# A fitted model's guesses for possibly hypothetical materials (not first-principles results)

According to ML-r2SCAN, Sc₆TaCuMoN₅ [Pbcm] has a Debye temperature of 615 K.

According to ML-r2SCAN, SrMg₃O₄ [Pmmm] has a refractive index of 1.82.

At the ML-r2SCAN level, Cd₃Ni₂Sn₇ [Cmmm] shows an interband ε2 (1.25 eV) of 43.7.

According to ML-r2SCAN, Ti₂Co₃Ga [P6₃/mmc] has a resistivity times mean free path along worst axis of 21.1 ×10⁻¹⁶ Ω m².